Estimated by a model fitted to DFT

Crystal & Method & Remark & Result \\
\hline
Rh(001) on Ni2Si(210) (Co2Si structure) & ML-r2SCAN+rVV10 & this method has passed no lab check, and failed one on pairs that react & reversible work per unit area to separate the interface into two free surfaces 4.6 J m⁻² \\
film of Ge(110) on RbLaO2(10-14) & ML-r2SCAN+rVV10 & - & work per unit area to separate the interface into two free surfaces 0.76 J m⁻² \\
film of hexagonal Co(10-11) on InSbS3(001) & ML-r2SCAN+rVV10 & this method failed a lab check: work of separation & work per unit area to separate the interface into two free surfaces 2.21 J m⁻² \\
film of FeAl6(001) on Nb3Ge(111) & ML-r2SCAN+rVV10 & - & work per unit area to separate the interface into two free surfaces 3.64 J m⁻² \\
P-3m1 Sc2C(0001) on Fm-3m PbS(100) & ML-r2SCAN+rVV10 & this method failed a lab check: work of separation & work per unit area to separate the interface into two free surfaces 2.6 J m⁻² \\
V(110)–TaN(11−20) (ε-TaN type) interface & ML-r2SCAN+rVV10 & this method has passed no lab check, and failed one on pairs that react & reversible work per unit area to separate the interface into two free surfaces 4.7 J m⁻² \\
film of Ba2PCl(01-12) on YCuS2(001) & ML-r2SCAN+rVV10 & - & work per unit area to separate the interface into two free surfaces 0.64 J m⁻² \\
P4/mbm Nb3Si2(110) on P6/mmm ThNi2(10-10) & ML-r2SCAN+rVV10 & - & work per unit area to separate the interface into two free surfaces 5.01 J m⁻² \\